Estimated by a model fitted to DFT

zincblende Si0.5Ge0.5, interstitial vanadium next to interstitial F, ordered mixed crystal
functional: estimated HSE06
association energy (positive if bound) for neutral defects: 1.69 eV

beta-Ga2O3, O-site P next to Ga-site Hf (PO–HfGa)
functional: ML-estimated HSE06
association energy (positive if bound) for Hf_{Ga}^{+} + P_{O}^{+} → (Hf_{Ga}-P_{O})^{2+}: -0.65 eV

low quartz (O2Si), interstitial Be next to a Si vacancy (Be_{i}–V_{Si})
functional: ML-HSE06
association energy (positive if bound) for V_{Si}^{2-} + Be_{i}^{0} → (V_{Si}-Be_{i})^{2-}: 5.8 eV

2H-Se2W, W-site Ta next to W-site K (TaW–KW)
functional: estimated HSE06
association energy (positive if bound) for neutral defects: 0.93 eV

cubic BAs in F-43m, Y on B's site next to interstitial B
functional: surrogate HSE06
association energy (positive if bound) for Y_{B}^{0} + B_{i}^{+} → (Y_{B}-B_{i})^{+}: 0.58 eV

sapphire (Al2O3), Al-site Sr next to Al-site C (SrAl–CAl)
functional: surrogate HSE06
association energy (positive if bound) for C_{Al}^{+} + Sr_{Al}^{0} → (C_{Al}-Sr_{Al})^{+}: 1.41 eV

4H-CSi in P63mc, hexagonal, interstitial Fe next to Si-site B (Fe_{i}–B_{Si})
functional: ML-estimated HSE06
association energy (positive if bound) for B_{Si}^{-} + Fe_{i}^{0} → (B_{Si}-Fe_{i})^{-}: 0.55 eV

wurtzite ZnO in P63mc, Cd on Zn's site next to Si on Zn's site
functional: ML-estimated HSE06
association energy (positive if bound) for neutral defects: 0.16 eV

anatase (O2Ti), Ti-site W next to Ti-site Nb (WTi–NbTi)
functional: ML-predicted HSE06
association energy (positive if bound) for Fermi level at the host's own trapped hole's level: -0.12 eV

α-quartz GeO2 in P3121, trigonal, Ge-site Zr next to Ge-site Ga (ZrGe–GaGe)
functional: ML-predicted HSE06
association energy (positive if bound) for Ga_{Ge}^{+} + Zr_{Ge}^{0} → (Ga_{Ge}-Zr_{Ge})^{+}: 0.45 eV

N2OSi2 in Cmc21, orthorhombic, Si vacancy next to Si-site Sn (VSi–SnSi)
functional: estimated HSE06
association energy (positive if bound) for Sn_{Si}^{0} + V_{Si}^{4-} → (Sn_{Si}-V_{Si})^{4-}: 0.93 eV

Ge-I, interstitial Li next to interstitial H (Li_{i}–H_{i})
functional: ML-HSE06
association energy (positive if bound) for neutral defects: 1.44 eV

ordered Hf0.5Zr0.5O2 in Pc, monoclinic, interstitial F next to Hf-site Ta (F_{i}–Ta_{Hf}), ordered mixed crystal
functional: surrogate HSE06
association energy (positive if bound) for Ta_{Hf}^{+} + F_{i}^{0} → (Ta_{Hf}-F_{i})^{+}: -0.01 eV

rhombohedral AlLaO3 in R-3c, rhombohedral, interstitial Li next to O-site As (Li_{i}–As_{O})
functional: surrogate HSE06
association energy (positive if bound) for neutral defects: 3.27 eV

zincblende InP, interstitial Na next to In-site Mo (Na_{i}–Mo_{In})
functional: ML-HSE06
association energy (positive if bound) for neutral defects: 0.55 eV

A-La2O3, La-site Zr next to La-site Mg (ZrLa–MgLa)
functional: surrogate HSE06
association energy (positive if bound) for Mg_{La}^{+} + Zr_{La}^{+} → (Mg_{La}-Zr_{La})^{2+}: 0.4 eV

CuAu-I ordered In0.5Ga0.5As in P-4m2, tetragonal, As-site P next to In-site Cu (PAs–CuIn), ordered mixed crystal
functional: ML-predicted HSE06
association energy (positive if bound) for Fermi energy at mid-gap: 0.07 eV

BN in F-43m, Si on N's site next to interstitial Ni
functional: estimated HSE06
association energy (positive if bound) for Si_{N}^{+} + Ni_{i}^{2+} → (Si_{N}-Ni_{i})^{3+}: 0.12 eV

zincblende AlAs in F-43m, cubic, As-site S next to As-site C (SAs–CAs)
functional: ML-predicted HSE06
association energy (positive if bound) for C_{As}^{-} + S_{As}^{+} → (C_{As}-S_{As})^{0}: 0.36 eV

m-O2Zr, interstitial H next to Zr-site Si (H_{i}–Si_{Zr})
functional: estimated HSE06
association energy (positive if bound) for Si_{Zr}^{0} + H_{i}^{+} → (Si_{Zr}-H_{i})^{+}: 0.7 eV

2H-S2W in P63/mmc, hexagonal, S-site N next to W-site Li (NS–LiW)
functional: surrogate HSE06
association energy (positive if bound) for Fermi energy at mid-gap: -0.13 eV

cubic In2O3, interstitial Be next to In-site B (Be_{i}–B_{In})
functional: ML-estimated HSE06
association energy (positive if bound) for Fermi energy at mid-gap: 1.11 eV

monoclinic HfO2 in P21/c, monoclinic, O on the Hf site next to Hf-site In (OHf–InHf)
functional: ML-estimated HSE06
association energy (positive if bound) for Fermi energy at mid-gap: 0.32 eV

beta-N4Si3, Si-site Na next to Si-site Ge (NaSi–GeSi)
functional: estimated HSE06
association energy (positive if bound) for Ge_{Si}^{0} + Na_{Si}^{0} → (Ge_{Si}-Na_{Si})^{0}: 0.21 eV